Learned estimates of DFT results for known or invented materials (not calculations):

compound  symmetry  case  functional  remark  result
Sr3Cu2O5  Immm  -  ML-r²SCAN and HSE06  -  electronic permittivity 4.55
CaBaSiGeP4  Imm2, #44  V_Ge defect  ML-HSE  further charges may be stable  transition level above valence band (+1/0) 0.69 eV
SnAuSrF7  P1, #1  -  ML-r²SCAN+U  without LO-TO splitting  highest zone-center phonon frequency 587 cm-1
Li4CaSi2Ni3O10  P63cm, #185  -  ML-r²SCAN  -  electronic permittivity 3.38